Estimated by a model fitted to DFT

Compound & Symmetry & System & Method & Remark & Result \\
\hline
monoclinic HfO2 & P21/c & one Fe atom in place of a host Hf atom in the first coordination shell of F occupying one O site & surrogate HSE06 & - & binding energy when E_F lies at the conduction band's bottom 0.73 eV \\
AlN & P63mc & Mn interstitial in charge state +2, wurtzite & surrogate r2SCAN & - & energy barrier for diffusion (excluding formation) 2.12 eV \\
monoclinic ZrO2 & - & Al on Zr's site next to interstitial Cu & surrogate HSE06 & - & energy gain upon Al_Zr(-1) + Cu_i(+2) → Al_Zr–Cu_i(+1) 1.39 eV \\
alpha-Al2O3 & - & Si in place of one O atom beside Si on the Al site & ML-estimated HSE06 & shallow levels aren't counted & +1/0 ionization level above the VBM 3.73 eV \\
4H-SiC & - & Mg_Si substitutional defect directly beside B on the Si sublattice & ML-predicted HSE06 & - & binding energy of the pair in charge state -1 0.49 eV \\
wurtzite GaN & - & P on N's site next to Zr on Ga's site & ML-HSE06 & - & binding energy (positive if they attract) (between neutral defects) -0.21 eV \\